Machine-learning estimates (not simulated directly)

monoclinic scandium sesquiselenide (Sc$_{2}$Se$_{3}$) (space group C2/m), point defect $\mathrm{Br_{Se}}$ by ML-r2SCAN with HSE06 band edges (remark: further charges may be stable) -> (+/0) defect level above the top of the valence band 1.4 eV
monoclinic Hg$_{2}$Ti$_{3}$O$_{8}$ (space group C2/c), point defect $\mathrm{H_{i}}$ by ML-r2SCAN with HSE06 band edges (remark: further charges may be stable) -> (+/0) defect level above the top of the valence band 3.1 eV
cubic CdRh$_{2}$Se$_{4}$ (space group Fd$\bar{3}$m), point defect $\mathrm{Cd_{Se}}$ by ML-r2SCAN with HSE06 band edges (remark: further charges may be stable) -> (+/0) defect level above the top of the valence band 0.9 eV
MgHg2Te3 (space group Cc), interstitial Hg by ML-HSE06 (remark: further charges may be stable) -> (+/0) defect level above the top of the valence band 1.0 eV
monoclinic zinc oxysulphate (Zn$_{3}$O(SO$_{4}$)$_{2}$) (space group P2$_{1}$/m), point defect $\mathrm{Cl_{O}}$ by ML-HSE06 (remark: further charges may be stable) -> (+/0) defect level above the top of the valence band 3.6 eV
IrPS (space group P213), Ir vacancy by ML-HSE06 (remark: further charges may be stable) -> (+/0) defect level above the top of the valence band 0.8 eV
monoclinic Ca$_{3}$B$_{2}$Se$_{6}$ (space group C2/c), point defect $\mathrm{Va_{Se}}$ by ML-r2SCAN with HSE06 band edges (remark: further charges may be stable) -> (+/0) defect level above the top of the valence band 1.6 eV
BaYCuSe3 (space group Cmcm), interstitial Cu by ML-HSE06 (remark: further charges may be stable) -> (+/0) defect level above the top of the valence band 1.8 eV
monoclinic V$_{2}$O$_{3}$(SeO$_{3}$)$_{2}$ (space group P2$_{1}$/c), point defect $\mathrm{F_{O}}$ by ML-r2SCAN+rVV10 with HSE06 band edges (remark: further charges may be stable) -> (+/0) defect level above the top of the valence band 2.5 eV
2H delafossite silver aluminium oxide, point defect $\mathrm{Nb_{Al}}$ by ML-HSE06 (remark: further charges may be stable) -> (+/0) defect level above the top of the valence band 2.2 eV
ZnO (space group F-43m), C on O's site by ML-HSE06 (remark: further charges may be stable) -> (+/0) defect level above the top of the valence band 1.2 eV
tetragonal MgCd$_{2}$ZnTe$_{4}$ (space group I$\bar{4}$), point defect $\mathrm{Al_{Mg}}$ by ML-HSE06 (remark: further charges may be stable) -> (+/0) defect level above the top of the valence band 2.1 eV